Approximate values: calculated results with some random noise added.

Our approximate r2SCAN meta-GGA estimate of the energy required to form a vacancy for the Al–vacancy pair moving on the Ir sublattice in Ir (Fm-3m, No. 225, fcc) is about 1.58 eV.
Modelling the Co–vacancy pair moving on the Ag sublattice in Ag (Fm-3m, No. 225, fcc) with approximate r2SCAN meta-GGA, one finds that the energy required to form a vacancy is 0.66 eV.
Property: energy required to form a vacancy; system: Si migration by the vacancy mechanism in Ag (Fm-3m, fcc, on Ag's site, paired with a vacancy of Ag); approximate r2SCAN meta-GGA value: 0.2 eV.
With the approximate r2SCAN meta-GGA functional, the energy required to form a vacancy for Co migration by the vacancy mechanism in Ir (Fm-3m, fcc, on Ir's site, paired with a vacancy of Ir) works out to about 1.61 eV.
Checked the approximate r2SCAN meta-GGA energy required to form a vacancy for the Ni–vacancy pair moving on the Mo sublattice in Mo (Im-3m, No. 229, bcc) and got 3.0 eV.
Approximate r2SCAN meta-GGA energy required to form a vacancy for the Zr–vacancy pair moving on the Al sublattice in Al (Fm-3m, No. 225, fcc): 1.02 eV.
For reference, the approximate r2SCAN meta-GGA energy required to form a vacancy for Ge migration by the vacancy mechanism in Nb (Im-3m, bcc, on Nb's site, paired with a vacancy of Nb) is about 2.79 eV.
Method: approximate r2SCAN meta-GGA; property: energy required to form a vacancy; structure: the Nb–vacancy pair moving on the Ta sublattice in Ta (Im-3m, No. 229, bcc); value: 3.60 eV.
Our approximate r2SCAN meta-GGA estimate of the energy required to form a vacancy for the Ni–vacancy pair moving on the Rh sublattice in Rh (Fm-3m, No. 225, fcc) is about 1.7 eV.
We report the approximate r2SCAN meta-GGA energy required to form a vacancy for the Ti–vacancy pair moving on the Au sublattice in Au (Fm-3m, No. 225, fcc) as 0.8 eV.
